Calculated results with some random noise added

| Compound | Symmetry | Case | Functional | Remark | Result |
|---|---|---|---|---|---|
| 4H-SiC | - | Mg_Si–Mg_Si | approximate HSE06 | Mg_Si–Mg_Si can rearrange into a lower defect | binding energy Eb (energy released on pairing) for neutral defects 0.58 eV |
| baddeleyite-type HfO2 | - | Al_Hf–V_O | approximate HSE06 | - | binding energy Eb (energy released on pairing) for Al_Hf[−] + V_O[−] → (Al_Hf-V_O)[2−] -0.4 eV |
| monoclinic ZrO2 | P2_1/c | Sc_Zr–Ti_Zr | approximate HSE06 | the host may rearrange around Sc_Zr–Ti_Zr(+2); the host may rearrange around Sc_Zr(+1) | binding energy Eb (energy released on pairing) for Sc_Zr[+] + Ti_Zr[+] → (Sc_Zr-Ti_Zr)[2+] -0.02 eV |